{"compound": "Hf₆PdBi₂", "space_group": "Fmmm, #69", "method": "ML-r²SCAN", "formation energy per atom [eV/atom]": -0.28}
{"compound": "Y5Tm4Ru4", "space_group": "I4/m", "method": "ML-r²SCAN", "formation energy per atom [eV/atom]": -0.35}
{"compound": "Cu₂MnO₃(SeO₃)", "space_group": "P-1, #2", "method": "ML-r2SCAN+rVV10", "formation energy per atom [eV/atom]": -1.06}
{"compound": "CsBaNbTe₄", "space_group": "P2₁/m, #11", "method": "ML-r2SCAN+rVV10", "formation energy per atom [eV/atom]": -1.16}
{"compound": "MoGa2P4", "space_group": "I-4", "method": "ML-r²SCAN", "formation energy per atom [eV/atom]": -0.24}
{"compound": "BiLaS3", "space_group": "R3c", "method": "ML-r2SCAN+rVV10", "formation energy per atom [eV/atom]": -1.42}
{"compound": "Cu₂TmTl", "space_group": "P4mm, #99", "method": "ML-r²SCAN", "formation energy per atom [eV/atom]": -0.17}
{"compound": "Ru2C", "space_group": "P-31m", "method": "ML-GGA-PBEsol", "formation energy per atom [eV/atom]": 0.12}